Values estimated by a neural network for real and hypothetical materials.

crystal	theory	remark	result
Si0.875Ge0.0625Sn0.0625/Si0.3125Ge0.6875 on Si0.25Ge0.75(001)	ML-HSE06 with spin–orbit coupling	this method failed a lab check	barrier height for electrons going from Si0.875Ge0.0625Sn0.0625 to Si0.3125Ge0.6875 0.44 eV
In0.1875Ga0.8125As0.3125Sb0.6875/AlGaSb (62.5% Al) heterojunction, coherently strained to (001)-oriented In0.1875Ga0.8125Sb	ML-HSE06 with spin–orbit coupling	this method failed a lab check	barrier height for electrons going from In0.1875Ga0.8125As0.3125Sb0.6875 to Al0.625Ga0.375Sb 0.90 eV
HgMgSe (68.75% Hg)/InGaP (87.5% In) heterojunction, coherently strained to (110)-oriented InP	ML-HSE06 with spin–orbit coupling	this method failed a lab check	barrier height for electrons going from Hg0.6875Mg0.3125Se to In0.875Ga0.125P 0.62 eV
AlPSb (56.25% Sb)/In0.6875Al0.1875Ga0.125P heterojunction, coherently strained to (001)-oriented InP	ML-HSE06 with spin–orbit coupling	this method failed a lab check	barrier height for electrons going from AlP0.4375Sb0.5625 to In0.6875Al0.1875Ga0.125P -0.15 eV
Si0.46875Ge0.53125/Ge on Si0.75Ge0.25(001)	ML-HSE06 with spin–orbit coupling	this method failed a lab check	barrier height for electrons going from Si0.46875Ge0.53125 to Ge 0.20 eV
In0.25Al0.5Ga0.25Sb/InAlSb (12.5% In) heterojunction, coherently strained to (110)-oriented InP	ML-HSE06 with spin–orbit coupling	this method failed a lab check	barrier height for electrons going from In0.25Al0.5Ga0.25Sb to In0.125Al0.875Sb -0.03 eV
Si0.0625Ge0.90625Sn0.03125/In0.0625Al0.625Ga0.3125As heterojunction, coherently strained to (001)-oriented GaAs	ML-HSE06 with spin–orbit coupling	this method failed a lab check	barrier height for electrons going from Si0.0625Ge0.90625Sn0.03125 to In0.0625Al0.625Ga0.3125As 0.23 eV
InN/InAlN (25% In) heterojunction, coherently strained to (0001)-oriented GaN	ML-HSE06 with spin–orbit coupling	this method failed a lab check	barrier height for electrons going from InN to In0.25Al0.75N 1.41 eV
In0.4375Al0.5625As0.25P0.75/GaAsSb (6.25% Sb) heterojunction, coherently strained to (110)-oriented GaAs	ML-HSE06 with spin–orbit coupling	this method failed a lab check	barrier height for electrons going from In0.4375Al0.5625As0.25P0.75 to GaAs0.9375Sb0.0625 -0.13 eV
GaAsP (25% P)/GaAs0.5P0.375Sb0.125 heterojunction, coherently strained to (001)-oriented GaAs	ML-HSE06 with spin–orbit coupling	this method failed a lab check	barrier height for electrons going from GaAs0.75P0.25 to GaAs0.5P0.375Sb0.125 0.05 eV
SiSn (12.5% Sn)/Si0.375Ge0.5Sn0.125 heterojunction, coherently strained to (001)-oriented Si0.5Ge0.5	ML-HSE06 with spin–orbit coupling	this method failed a lab check	barrier height for electrons going from Si0.875Sn0.125 to Si0.375Ge0.5Sn0.125 0.21 eV
Si0.59375Ge0.40625/Si0.84375Ge0.15625 on Si0.78125Ge0.21875(001)	ML-HSE06 with spin–orbit coupling	this method failed a lab check	barrier height for electrons going from Si0.59375Ge0.40625 to Si0.84375Ge0.15625 -0.15 eV
GaSb/Al0.75Ga0.25As0.8125Sb0.1875 heterojunction, coherently strained to (001)-oriented In0.75Al0.25Sb	ML-HSE06 with spin–orbit coupling	this method failed a lab check	barrier height for electrons going from GaSb to Al0.75Ga0.25As0.8125Sb0.1875 -0.02 eV
InAlAs (50% In)/InGaAs (43.75% In) heterojunction, coherently strained to (110)-oriented InAs	ML-HSE06 with spin–orbit coupling	this method failed a lab check	barrier height for electrons going from In0.5Al0.5As to In0.4375Ga0.5625As -0.52 eV
CdMgS (31.25% Cd)/ZnSSe (87.5% Se) heterojunction, coherently strained to (110)-oriented GaAs	ML-HSE06 with spin–orbit coupling	this method failed a lab check	barrier height for electrons going from Cd0.3125Mg0.6875S to ZnS0.125Se0.875 -0.09 eV
Ge/AlGaAs (31.25% Al) heterojunction, coherently strained to (001)-oriented InP	ML-HSE06 with spin–orbit coupling	this method failed a lab check	barrier height for electrons going from Ge to Al0.3125Ga0.6875As 0.33 eV